Surrogate-model predictions

compound & symmetry & case & functional & result \\
\hline
monoclinic ZrO2 & - & B-K pair (B(Zr)–K(i)) & surrogate HSE06 & binding energy (positive if they attract) (B_Zr(0) + K_i(+1) → B_Zr–K_i(+1)) 1.11 eV \\
theta-Al2O3 & C2/m & Ge on Al's site next to interstitial F & ML-predicted HSE06 & binding energy (positive if they attract) (Ge_Al(-1) + F_i(-1) → Ge_Al–F_i(-2)) -0.05 eV \\
anatase TiO2 & I4_1/amd & B-Zr pair (B(Ti)–Zr(Ti)) & surrogate HSE06 & binding energy (positive if they attract) (B_Ti(-1) + Zr_Ti(0) → B_Ti–Zr_Ti(-1)) 0.1 eV \\
Si & - & Pd-Pt pair (Pd(Si)–Pt(Si)) & ML-HSE06 & binding energy (positive if they attract) (Pd_Si(0) + Pt_Si(+1) → Pd_Si–Pt_Si(+1)) 1.1 eV \\
cubic Y2O3 & Ia-3 & Si on Y's site next to interstitial K & ML-estimated HSE06 & binding energy (positive if they attract) (Si_Y(-1) + K_i(-1) → Si_Y–K_i(-2)) 1.59 eV \\
gallium antimonide GaSb & - & Be-Cr pair (Be(Ga)–Cr(i)) & surrogate HSE06 & binding energy (positive if they attract) (Be_Ga(-1) + Cr_i(+2) → Be_Ga–Cr_i(+1)) 0.65 eV \\
aluminum nitride AlN & - & Ga-Lu pair (Ga(Al)–Lu(Al)) & ML-predicted HSE06 & binding energy (positive if they attract) (Ga_Al(0) + Lu_Al(+1) → Ga_Al–Lu_Al(+1)) -0.01 eV \\
wurtzite GaN & P63mc & Al on Ga's site next to interstitial Na & surrogate HSE06 & binding energy (positive if they attract) (Fermi level at mid-gap) 0 eV \\